Surrogate-model predictions

{"compound": "gallium phosphide (GaP)", "system": "complex of lithium substituting for gallium and strontium substituting for gallium", "method": "estimated HSE06", "remark": "shallow levels aren't counted", "(-/2-) defect level above the top of the valence band [eV]": 0.79}
{"compound": "monoclinic zirconia", "space_group": "#14", "system": "complex of aluminum substituting for zirconium and boron substituting for zirconium", "method": "ML-predicted HSE06", "remark": "shallow levels aren't counted", "(+/0) defect level above the top of the valence band [eV]": 0.73}
{"compound": "baddeleyite-type hafnium oxide", "system": "complex of boron substituting for hafnium and niobium substituting for hafnium", "method": "ML-predicted HSE06", "remark": "shallow levels aren't counted", "(+/0) defect level above the top of the valence band [eV]": 0.76}
{"compound": "gallium nitride (GaN)", "system": "complex of carbon substituting for gallium and hafnium substituting for gallium", "method": "ML-estimated HSE06", "remark": "shallow levels aren't counted", "(+/0) defect level above the top of the valence band [eV]": 3.02}
{"compound": "beta-silicon carbide", "system": "complex of arsenic substituting for silicon and oxygen substituting for carbon", "method": "ML-predicted HSE06", "remark": "shallow levels aren't counted", "(2+/+) defect level above the top of the valence band [eV]": 0.58}
{"compound": "hexagonal lanthanum oxide", "system": "complex of fluorine substituting for oxygen and lithium at an interstitial site", "method": "ML-estimated HSE06", "remark": "shallow levels aren't counted", "(2+/0) defect level above the top of the valence band [eV]": 4.75}
{"compound": "cubic yttrium oxide", "system": "complex of nitrogen substituting for oxygen and tellurium substituting for oxygen", "method": "estimated HSE06", "remark": "shallow levels aren't counted", "(+/0) defect level above the top of the valence band [eV]": 2.66}
{"compound": "monoclinic gallium oxide", "system": "complex of calcium substituting for gallium and manganese substituting for gallium", "method": "ML-estimated HSE06", "remark": "shallow levels aren't counted", "(0/-) defect level above the top of the valence band [eV]": 2.14}
{"compound": "zinc-blende SiGe", "space_group": "F-43m", "system": "S on Ge's site next to interstitial F, an ordered alloy", "method": "ML-predicted HSE06", "remark": "shallow levels aren't counted", "(+/-) defect level above the top of the valence band [eV]": 1.01}
{"compound": "HfZrO4", "space_group": "Pc", "system": "Na on Zr's site next to Sc on Hf's site, an ordered alloy", "method": "surrogate HSE06", "remark": "shallow levels aren't counted", "(-/2-) defect level above the top of the valence band [eV]": 1.31}
{"compound": "beta-Si3N4", "space_group": "P63/m", "system": "Mn on Si's site next to a vacancy of Si", "method": "surrogate HSE06", "remark": "shallow levels aren't counted", "(-/2-) defect level above the top of the valence band [eV]": 2.34}
{"compound": "hexagonal germanium dioxide", "system": "complex of phosphorus substituting for oxygen and strontium substituting for germanium", "method": "estimated HSE06", "remark": "shallow levels aren't counted", "(-/2-) defect level above the top of the valence band [eV]": 4.7}
{"compound": "InGaZnO4", "space_group": "P2/m", "system": "Fe on Zn's site next to interstitial Li, an ordered alloy", "method": "ML-predicted HSE06", "remark": "shallow levels aren't counted", "(2+/+) defect level above the top of the valence band [eV]": 1.65}
{"compound": "rhombohedral lanthanum aluminate", "system": "complex of beryllium substituting for lanthanum and magnesium substituting for lanthanum", "method": "estimated HSE06", "remark": "shallow levels aren't counted", "(-/2-) defect level above the top of the valence band [eV]": 0.88}
{"compound": "2H-WSe2", "space_group": "P63/mmc", "system": "interstitial Cl next to interstitial Cr", "method": "ML-predicted HSE06", "remark": "shallow levels aren't counted", "(2+/+) defect level above the top of the valence band [eV]": 0.38}
{"compound": "HfSiO4", "space_group": "I41/amd", "system": "As on Hf's site next to Na on Hf's site", "method": "ML-estimated HSE06", "remark": "shallow levels aren't counted", "(+/0) defect level above the top of the valence band [eV]": 0.56}